Machine-learning estimates, not calculations

Task: estimate the ML-r²SCAN+rVV10 result for fcc Cu(110) on a CrB-type TaB(010) substrate.
Answer: work of separation 4.25 J/m²

Task: estimate the ML-r²SCAN+rVV10 result for cuprite Cu$_2$O(111) on a cubic PbSe(100) substrate.
Answer: work of separation 1.09 J/m²

Q: What does ML-r²SCAN+rVV10 give for tetragonal NbPd$_3$(001) on an orthorhombic SrBi$_2$Ta$_2$O$_9$(100) substrate (remark: this method failed a lab check: work of separation)?
A: The work of separation is 3.24 J/m².

Q: What does ML-r²SCAN+rVV10 give for tetragonal Ti$_2$N(111) on a cubic NaBr(110) substrate (remark: this method failed a lab check: work of separation)?
A: The work of separation is 0.72 J/m².

Task: estimate the ML-r²SCAN+rVV10 result for orthorhombic PtGe$_2$(110) on a tetragonal AgGaS$_2$(101) substrate (remark: this method failed a lab check: work of separation).
Answer: work of separation 0.9 J/m²

Task: estimate the ML-r²SCAN+rVV10 result for zinc-blende BN(110) on a polar orthorhombic ZrO$_2$(110) substrate.
Answer: work of separation 2.5 J/m²

Q: What does ML-r²SCAN+rVV10 give for Fm-3m SrS(100) on Pa-3 PtAs2(100)?
A: The work of separation is 0.58 J/m².

Q: What does ML-r²SCAN+rVV10 give for Fm-3m ZrC(100) on Pm-3m TmIn3(111)?
A: The work of separation is 1.74 J/m².

Task: estimate the ML-r²SCAN+rVV10 result for rhombohedral RbLuS$_2$(10$\bar{1}$1) on a tetragonal ZnF$_2$(100) substrate.
Answer: work of separation 0.67 J/m²

Q: What does ML-r²SCAN+rVV10 give for R-3m SmSI(0001) on P-3m1 SrZn2P2(10-11)?
A: The work of separation is 0.31 J/m².

Task: estimate the ML-r²SCAN+rVV10 result for body-centered cubic V(111) on a face-centered cubic Al(100) substrate.
Answer: work of separation 3.77 J/m²

Task: estimate the ML-r²SCAN+rVV10 result for I-4 ZnGa2S4(100) on Pnma NaMgF3(010).
Answer: work of separation 0.3 J/m²

Task: estimate the ML-r²SCAN+rVV10 result for Pm-3n Nb3Ge(100) on Im-3m Cs(110).
Answer: work of separation 0.94 J/m²

Q: What does ML-r²SCAN+rVV10 give for orthorhombic RuB$_2$(110) on a tetragonal BaTiO$_3$(110) substrate (remark: this method failed a lab check: work of separation)?
A: The work of separation is 1.98 J/m².

Task: estimate the ML-r²SCAN+rVV10 result for Au(111) deposited on Mo$_2$C(111) (remark: this method has passed no lab check, and failed one on pairs that react).
Answer: work of separation 2.79 J/m²

Task: estimate the ML-r²SCAN+rVV10 result for monoclinic HfTe$_3$(001) on an orthorhombic LaInO$_3$(001) substrate (remark: this method failed a lab check: work of separation).
Answer: work of separation 0.58 J/m²